Machine-learning estimates for possibly hypothetical materials (not simulated directly).

ML-r2SCAN meta-GGA run on Pt2AlGe in Pmc21 finished: B0 = 168 GPa
ML-r2SCAN meta-GGA run on a-ZrWN (atomic ratio Zr:W:N = 50:30:20) (remark: a learned potential made the glass) finished: formation energy per atom = -0.4 eV atom⁻¹
ML-r2SCAN meta-GGA run on Mg2LaLi in F-43m finished: plasma frequency = 2.6 eV
ML-r2SCAN+rVV10 run on BAl2O3F3 in P21/c, (131) surface finished: ionization energy = 8.3 eV
ML-r2SCAN+rVV10 with HSE06 band edges run on ThTe(110)/K2MgH4(001) interface (remark: this method failed a lab check) finished: Schottky barrier Φn = 1.0 eV
ML-r2SCAN+U and HSE06 run on Mo2P2O7 in C2/m finished: static εr = 8
an ML model of a learned potential run on a-SiTiON (20.6 at.% Si, 15.5 at.% Ti, 47.3 at.% O and 16.6 at.% N) finished: mass density (ρ) = 3.2 g/cm³
ML-r2SCAN+rVV10 run on Na5Zn2InSb4 in Pmc21 finished: hole effective mass mh* = 0.4 mₑ
ML-r2SCAN meta-GGA run on AgPd2Ca in I4/mmm finished: ΔHf = -0.4 eV atom⁻¹
ML-r2SCAN meta-GGA run on GaAg3Y2 in Pmm2 finished: ΔHf = -0.4 eV atom⁻¹
ML-r2SCAN meta-GGA run on Ta2TiC3 in Immm, (001) surface finished: WF = 3.5 eV
ML-HSE06 hybrid DFT run on Sb3H7BrN8 in P1 finished: predicted VBM–CBM gap = 2.5 eV